ML estimates for real and hypothetical materials.

With ML-r2SCAN+U, we obtain for a neutral Al vacancy (V_Al) in Cu3Sc2AlO6 (space group P6_3/mcm) (Al-rich) an energy of formation of 9.56 eV.